Neural-network predictions for known or invented materials:

ML-r2SCAN run on Ba6PdCuLa2 (R3) finished: formation energy per atom = -0.09 eV per atom
ML-r2SCAN run on Ti4GeTaN4 (P3m1) finished: formation energy per atom = -1.54 eV per atom
ML-r2SCAN run on NiCo2Y3 (P-3m1) finished: formation energy per atom = -0.17 eV per atom
ML-r²SCAN+rVV10 run on Bi2Se5 (Cmcm) finished: formation energy per atom = -0.20 eV per atom